Machine-learned estimates follow: all values approximate what the named method would give, and none is a calculation or measurement. Some random noise has been added.

In ML-predicted r2SCAN meta-GGA, the segregation energy (best interface site versus semiconductor bulk, negative values favour pile-up) associated with an interstitial nitrogen atom at an interface site in the Nb3Ge (A15)/Si(111) stack (remark: an idealized interface) is -3.12 eV.
Result for S on N's site next to interstitial vanadium in beta-Si3N4 (P63/m), ML-predicted HSE06 hybrid DFT level, binding energy E<sub>b</sub> (> 0 is attractive) for neutral defects: about 0.22 eV.
With the ML-predicted r2SCAN meta-GGA functional, the bulk-to-interface transfer energy (dopant energy at the best interface site minus that in the semiconductor) for interstitial molybdenum at the boundary between Si(111) and a film of ReSi (remark: an idealized interface) works out to -1.9 eV.
The short answer is that the ML-predicted r2SCAN meta-GGA relaxed work of adhesion for X2 oxyorthosilicate-structured Y2SiO5(-111) covered first with 4.0 atoms of carbon per square nanometre and then with Pd(001) (remark: not checked against measurements) is 1.05 J m-2.
Property: interface segregation energy (lowest-energy interface site minus semiconductor bulk site); system: a substitutional gallium atom at the buried interface of Rh2Ge-covered SiGe(100) (remark: an idealized interface); ML-predicted r2SCAN meta-GGA value: about -0.4 eV.
Question: For Ga on Ge's site next to interstitial Ta in zinc-blende SiGe (F-43m, an ordered alloy), what is the binding energy (positive if bound) for neutral defects in ML-predicted HSE06 hybrid DFT? Answer: 1.46 eV.
For Ni(001) deposited over boron at a coverage of 1/3 ML on rutile-structured RuO2(100) (remark: this method has passed no lab check, and failed one on pairs that react), ML-predicted r²SCAN+rVV10 gives the relaxed work of adhesion as about 2.8 J m-2.
Within ML-predicted HSE06 hybrid DFT, the association energy (neutral pair from neutral constituents, energy released on pairing) for the Pd-B pair (Pd_Ge–Bᵢ) in diamond-cubic germanium (Fd-3m) comes to about 2.7 eV.
As for tugarinovite-structured MoO2(-101) covered first with 1.62 ML of fluorine and then with Bi(0001) (remark: not checked against measurements), the work of separation with ML-predicted r2SCAN meta-GGA comes out at about 0.4 J m-2.
